Surrogate-model predictions

## HoAs (100) (Fm-3m) on top of TaSb₂ (20-1) (C2/m)
estimated r2SCAN+rVV10 results
ideal work of separation (W_sep): 0.86 J/m²